These calculated values have been blurred a little, so none is exact

- 2H-MoS2 (space group P63/mmc), Cl on S's site next to a vacancy of Mo: approximate HSE06 pair binding energy at total charge -2 2.3 eV